Neural-network predictions for real and hypothetical materials

Formula  Space group  System  Theory  Remark  Result
WCrSi4  I4/m, No. 87  -  ML-r²SCAN  -  bulk modulus 215 GPa
Sr4TiN4  P-1, No. 2  -  ML-r²SCAN  -  bulk modulus 77 GPa
Y3Mo on amorphous Al2O3  -  -  ML-r²SCAN  a learned potential made the glass; this method failed a lab check  effective work function 3.38 eV
Fm-3m RbH(100) with a P63mc CdS(11-20) overlayer  -  -  ML-r2SCAN+rVV10 with HSE06 band edges  -  VBO (CdS − RbH) 0.39 eV
PtInSn  F-43m, No. 216  -  ML-r²SCAN  -  direction-averaged coefficient of linear thermal expansion (CLTE) at 300 K 12.0 10⁻⁶/K
Sc6BO4  P3m1, No. 156  (10-10) surface plane  ML-r²SCAN  -  surface energy γ 1.24 J m⁻²
CsPbBr3  P4/mbm, No. 127  (100) surface plane, from the bulk band edges  ML-HSE06  -  E_vac − E_VBM 5.65 eV
AgPSe  Pnma, No. 62  -  ML-r²SCAN  -  elastic shear modulus 14.0 GPa
glassy Hf-La-O-N (cation ratio Hf:La = 57:43, N/(N+O) = 0.35)  -  -  ML-r2SCAN with HSE06's shift  a learned potential made the glass; this method failed a lab check  estimated E_g (Tauc) 3.42 eV
a-Ti0.8Al0.2O1.9 on 4H-SiC  -  -  ML-r2SCAN with hybrid band edges  a learned potential made the glass; this method failed a lab check  electron injection barrier -0.31 eV
MgHgZn2Te4  I-42m, No. 121  vacancy on the magnesium sublattice  ML-r2SCAN+rVV10 with HSE06 band edges  further charges may be stable  (0/-) defect level above the top of the valence band 0.42 eV
LaPO4(010) (monazite type)/CoAl(110) interface  -  -  ML-r2SCAN+rVV10  this method failed a lab check  ideal work of separation 0.60 J m⁻²
P-3m1 Nd2O2Se(0001) on P-3m1 Ge2As2Se5(0001)  -  -  ML-r2SCAN+rVV10  this method failed a lab check  ideal work of separation 0.38 J m⁻²
Ag15AuB16O32  P1, No. 1  -  ML-r2SCAN and HSE06  -  ε(0) 7.0
AlLa on a-ZrO2, with 7 interfacial O atoms per nm²  -  -  ML-r²SCAN  a learned potential made the glass  unrelaxed work of separation 3.42 J m⁻²
Ca2SiO4  Pna21, No. 33  -  ML-r²SCAN  -  bulk modulus 98 GPa
Bi2Se2S  P-1, No. 2  -  ML-r2SCAN+rVV10  -  elastic shear modulus 13.8 GPa
AcCo2Al9  P6/mmm, No. 191  (10-11) surface plane  ML-r²SCAN  -  surface energy γ 1.42 J m⁻²
Hf2ZrCoGe3  P21/m, No. 11  -  ML-r²SCAN  -  elastic shear modulus 86 GPa
KNaIrCl6  Cmc21, No. 36  -  ML-r²SCAN  -  effective mass of holes 6.8 mₑ
C7H12N4O3S  P21, No. 4  -  ML-r2SCAN+rVV10  -  E_form -0.30 eV per atom
Ba0.5Pb0.5Ti0.75Ge0.25O3/PbSnO3 heterostructure (substrate: Ba0.5Sr0.5TiO3(001))  -  -  an ML model of a dielectric-dependent hybrid + spin-orbit coupling  this method failed a lab check  VBO (Ba0.5Pb0.5Ti0.75Ge0.25O3 − PbSnO3) 0.26 eV
Cs2MnBrCl3  Amm2  -  ML-r2SCAN+rVV10  -  effective mass of holes 7.2 mₑ
Sc5Cr4Zr10N20  Cm  (001) surface  ML-r²SCAN  -  surface energy γ 1.68 J m⁻²